Y11Ni4Ge9 in Cmmm was studied in ML-r2SCAN, where its E_form equals -0.87 eV per atom.